Surrogate-model predictions (not calculations).

1. (101)-oriented sodium triniobate surface (P21/c), from the bulk band edges: ML-HSE06 valence band maximum below the vacuum level 9.1 eV
2. 1L α-In2Se3 (tetrahedral In down) in contact with VS2: ML-r2SCAN+rVV10 rigid work of separation 0.2 J m⁻²
3. (101)-oriented Ga4Bi3S surface (I-42m): ML-r2SCAN+rVV10 workfunction 4.3 eV
4. NaRaScMoO6 (F-43m), (100) surface: ML-r2SCAN valence band maximum below the vacuum level 4.6 eV
5. (11-1)-oriented Ba6SnN2 surface (C2/c): ML-r2SCAN r2SCAN-calculated adsorption energy E_ads for H2O -0.9 eV
6. BSeTe (P-1): ML-r2SCAN+rVV10 hole mass 0.7 m_0
7. Ac2PuBr6F3 (P63/mmc): ML-r2SCAN+rVV10 (remark: without LO-TO splitting) highest Γ-point phonon frequency 343 cm-1
8. (01-15)-oriented K4La3ScS8 surface (R-3m): ML-r2SCAN+rVV10 surface formation energy 0.6 J m⁻²
9. amorphous Zn0.58Ga0.32W0.1Ox: ML-r2SCAN+rVV10 (remark: a learned potential made the glass) modulus of elasticity 86 GPa
10. Al2P4S13 (P32), temperature: 300: ML-r2SCAN isotopically pure average lattice thermal conductivity at 300 K (r2SCAN, BTE) 2.2 W m-1 K-1
11. La3Lu5O12 (R-3), temperature: 300: ML-r2SCAN isotopically pure average lattice thermal conductivity at 300 K (r2SCAN, BTE) 7 W m-1 K-1
12. (001)-oriented Ir5OsTe5 surface (C2/m): ML-r2SCAN workfunction 4.5 eV
13. MgGa2 (Fd-3m): ML-r2SCAN, quasi-harmonic to first order mean linear thermal expansion coefficient at 300 K from r2SCAN 22 ppm/°C
14. NaAcNH (P4/nmm): ML-HSE06 predicted bandgap 1.5 eV
15. orthorhombic PdP2O6(010)/cubic CeO2(110): ML-r2SCAN+rVV10 with HSE06 band edges valence band discontinuity ΔE_v (positive if higher in the film) -1.7 eV
16. CaB2C2 (P4/mbm), point defect Va_C[0], in the carbon-rich limit: ML-r2SCAN ΔE_f 3.1 eV
17. amorphous Ta69Mg31 oxide: ML-r2SCAN+rVV10 (remark: a learned potential made the glass) modulus of elasticity 102 GPa
18. Ca3Pb2O7 (Cmc21): ML-r2SCAN isotopically pure average lattice thermal conductivity at 300 K (r2SCAN, BTE) 3 W m-1 K-1
19. HfO2 (P21/c), interstitial F, in the growth that favours it most: ML-r2SCAN with HSE06 band edges (remark: further charges may be stable) E_form (E_F at midgap) 0.9 eV
20. body-centered cubic W(110) deposited on rhombohedral GeTe(11-20): ML-r2SCAN+rVV10 with HSE06 band edges (remark: this method failed a lab check) φ_Bn 0.5 eV
21. PrGaSc (I4mm): ML-r2SCAN bulk modulus K 57 GPa
22. La3SiF5 (I41/a): ML-r2SCAN hole mass 2.1 m_0
23. K2Hf4Zr2O13 (Fmm2): ML-r2SCAN electron effective mass 1.8 m_0
24. (10-14)-oriented ordered Sr0.75Ca2.25N2 surface (R-3): ML-r2SCAN surface formation energy 0.8 J m⁻²
25. interface between Al(111) and SrMoO4(001): ML-r2SCAN+rVV10 with HSE06 band edges φ_Bn 0.6 eV
26. amorphous Ti0.64Hf0.25Al0.11Ox: ML-r2SCAN with HSE06's shift (remark: a learned potential made the glass; this method failed a lab check) predicted optical band gap (Tauc) 4.1 eV
27. (-111)-oriented SrCaY3NbN6 surface (P-1): ML-r2SCAN valence band maximum below the vacuum level 3.2 eV
28. In0.125Al0.5Ga0.375N/InAlN (In fraction 0.375) interface on a (0001) GaN substrate: ML-HSE06 with spin–orbit coupling (remark: this method failed a lab check) valence band discontinuity ΔE_v (positive if higher in the first layer) -0.3 eV
29. AuRhS2 (P2/c): ML-vdW-DF-cx predicted bandgap 0.2 eV
30. K2HgO2 (I4/mmm): ML-r2SCAN+rVV10 G 15 GPa
31. Hf3Zr5N8 (R-3m), (01-12) surface: ML-RPBE E_ads of CO (RPBE) -0.9 eV
32. 1L SnSe in contact with Ir(111): ML-r2SCAN+rVV10 with HSE06 band edges (remark: this method failed a lab check) φ_Bn 0.8 eV